formula, symmetry, method, r2SCAN gap with SOC [eV]
orthorhombic CsBaI3, Cmcm, ML-r2SCAN+SOC, 3.85
monoclinic Ag2HfAs2O6, C2/m, ML-r2SCAN+SOC, 2.31
orthorhombic Cs2KInSb2, Ibam, ML-r2SCAN+SOC, 1.07
triclinic AgBi2Br7, P-1, ML-r2SCAN+SOC, 1.95
trigonal BaSrLiAgP2, P-3m1, ML-r2SCAN+SOC, 0.78
rhombohedral La2ZnHfO6, R-3, ML-r2SCAN+SOC, 4.47
orthorhombic KGaTiO4, Imm2, ML-r2SCAN+SOC, 4.44
orthorhombic Ba3Si4Ge2N2O12, Pmn21, ML-r2SCAN+SOC, 4.59
monoclinic Mg2As2O7, P21/c, ML-r2SCAN+SOC, 4.14
cubic K3TaSe4, I-43m, ML-r2SCAN+SOC, 2.28
RaCaZnSb2, Cmc21, ML-r2SCAN+SOC, 0.28
orthorhombic Na2P2S6, Immm, ML-r2SCAN+SOC, 2.01
monoclinic NpSc2CrTe2O12, C2/c, ML-r2SCAN+SOC, 1.50
Cs3Zr6BeTcI20, R32, ML-r2SCAN+SOC, 0.93
hexagonal LaTeF, P-6m2, ML-r2SCAN+SOC, 0.84
tetragonal Cs4AlSbBr12, P4/mmm, ML-r2SCAN+SOC, 0.54
monoclinic Ba2WO2(PO4)2, C2/m, ML-r2SCAN+SOC, 3.79
tetragonal Ra2SeS, P-42c, ML-r2SCAN+SOC, 2.51
monoclinic KGa(NH2)4, P21/c, ML-r2SCAN+SOC, 3.51
trigonal CsRbBa2P2O8, P-3, ML-r2SCAN+SOC, 5.67
monoclinic Ti2PoO6, C2, ML-r2SCAN+SOC, 2.32
triclinic C7H12KBrN2O7S, P-1, ML-r2SCAN+SOC, 3.17
orthorhombic CaP4Te2, Pnma, ML-r2SCAN+SOC, 1.22
orthorhombic SrB2C6Se4S4, Pna21, ML-r2SCAN+SOC, 2.54